| Formula | Space group | Case | Theory | Close anti-site pair energy [eV] |
|---|---|---|---|---|
| SrSnGe | P-6m2, hexagonal | tin–germanium anti-site defect pair, charge: 0 | ML-r²SCAN | 0.11 |
| Sc3AgMg3 | Pnma | Ag and Mg on each other's sites, charge: 0 | ML-r²SCAN | 0.21 |
| ZnFe4B2P | I4/mcm, tetragonal | iron–zinc anti-site defect pair, charge: 0 | ML-r²SCAN | 0.69 |
| Ba3BeTe4 | I-42m, tetragonal | beryllium–barium anti-site defect pair, charge: 0 | ML-r2SCAN+rVV10 | 2.76 |
| Mg3IrGa3 | C2/m, monoclinic | gallium–iridium anti-site defect pair, charge: 0 | ML-r²SCAN | 0.89 |
| ordered Ge0.75Sn0.25 | P63/mmc, hexagonal | germanium–tin anti-site defect pair, charge: 0 | ML-r²SCAN | -0.08 |
| Ti2Te3 | I4/m | Ti and Te on each other's sites, charge: 0 | ML-r2SCAN+rVV10 | 5.36 |
| Sr7Ru12B12 | R-3m, rhombohedral | boron–ruthenium anti-site defect pair, charge: 0 | ML-r²SCAN | 2.47 |
| Cu4Bi2O | P63/mcm, hexagonal | copper–bismuth anti-site defect pair, charge: 0 | ML-r²SCAN | 1.37 |
| La2HfO5 | Pnma, orthorhombic | lanthanum–hafnium anti-site defect pair, charge: 0 | ML-r²SCAN | 2.18 |
| C5H7AgO2 | P21/c, monoclinic | hydrogen–carbon anti-site defect pair, charge: 0 | ML-r²SCAN | 1.00 |
| Ca5LaGe2NO9 | C2/m | Ca and N on each other's sites, charge: 0 | ML-r²SCAN | 5.71 |